ML estimates for possibly hypothetical materials (not calculations).

Calculations on the (110) surface of Na3Cu3As2Se6 (I-43m) with ML-r2SCAN yield a valence band maximum below the vacuum level of 4.7 eV.
With ML-r2SCAN+rVV10, we obtain for the (110) surface of Ag2Be2SnS5 (Pc) a valence band maximum below the vacuum level of 6.1 eV.
Calculations on the Ge<sub>3</sub>Au<sub>2</sub>Se<sub>3</sub>(0001) surface (R-3) with ML-r2SCAN yield a valence band maximum below the vacuum level of 5.1 eV.
Calculations on the (111) surface of Sm2O2(O2) (C2/m) with ML-r2SCAN (remark: 4f levels left out) yield a valence band maximum below the vacuum level of 5.3 eV.
With ML-r2SCAN, we obtain for the CsTaAs<sub>2</sub>(111) surface (I-42d) a valence band maximum below the vacuum level of 3.5 eV.
With ML-r2SCAN, we obtain for the TlAgNi<sub>2</sub>O<sub>4</sub>(10-14) surface (R-3m) a valence band maximum below the vacuum level of 5.0 eV.
Calculations on a (10-10) slab of α-hexacelsian (barium aluminosilicate) with ML-r2SCAN+rVV10 yield a valence band maximum below the vacuum level of 6.7 eV.
With ML-r2SCAN, we obtain for the RbBaO<sub>3</sub>(0001) surface (R-3) a valence band maximum below the vacuum level of 2.3 eV.
With ML-r2SCAN, we obtain for the Gd<sub>24</sub>Sb<sub>2</sub>O<sub>41</sub>(011) surface (P222) a valence band maximum below the vacuum level of 5.4 eV.
With ML-r2SCAN+rVV10, we obtain for the magnesium niobate(110) surface (P4<sub>2</sub>/mnm) a valence band maximum below the vacuum level of 7.7 eV.
With ML-r2SCAN, we obtain for the (11-2) surface of AgCdAlSe3 (Cm) a valence band maximum below the vacuum level of 5.8 eV.
With ML-r2SCAN, we obtain for the RbBi<sub>4</sub>Se<sub>7</sub>(20-1) surface (C2/m) a valence band maximum below the vacuum level of 4.7 eV.
Calculations on the LaMg<sub>3</sub>W<sub>6</sub>AuO<sub>24</sub>(001) surface (Immm) with ML-r2SCAN yield a valence band maximum below the vacuum level of 7.9 eV.
With ML-r2SCAN, we obtain for the MgMn<sub>6</sub>O<sub>12</sub>(021) surface (Cc) a valence band maximum below the vacuum level of 5.9 eV.
Calculations on the wurtz-stannite Li<sub>2</sub>CdGeO<sub>4</sub>(010) surface with ML-r2SCAN yield a valence band maximum below the vacuum level of 6.4 eV.
Calculations on the SrCa<sub>2</sub>AlN<sub>3</sub>(012) surface (P2<sub>1</sub>/c) with ML-r2SCAN yield a valence band maximum below the vacuum level of 2.5 eV.
With ML-r2SCAN+rVV10, we obtain for the Ba<sub>2</sub>AsCl(01-12) surface (R-3m) a valence band maximum below the vacuum level of 2.9 eV.
Calculations on the (20-1) surface of SrHf4N6 (C2/m) with ML-r2SCAN yield a valence band maximum below the vacuum level of 3.7 eV.
With ML-r2SCAN+rVV10, we obtain for the Nb<sub>12</sub>MoO<sub>33</sub>(10-1) surface (C2) a valence band maximum below the vacuum level of 6.4 eV.
Calculations on the (110) surface of ScAl2AuN4 (Pmn21) with ML-r2SCAN yield a valence band maximum below the vacuum level of 5.2 eV.
With ML-r2SCAN, we obtain for the (10-2) surface of K2SnAsH (P21/m) a valence band maximum below the vacuum level of 3.1 eV.
Calculations on the Ca<sub>3</sub>ScAlSb<sub>4</sub>(211) surface (P-43n) with ML-r2SCAN+rVV10 yield a valence band maximum below the vacuum level of 4.0 eV.
With ML-r2SCAN+rVV10, we obtain for the La<sub>4</sub>Mg<sub>3</sub>In<sub>2</sub>Sn<sub>3</sub>N<sub>12</sub>(151) surface (Ama2) a valence band maximum below the vacuum level of 4.0 eV.
With ML-r2SCAN+rVV10, we obtain for the KMgPO<sub>4</sub>·6H<sub>2</sub>O(10-3) surface (P2<sub>1</sub>) a valence band maximum below the vacuum level of 6.0 eV.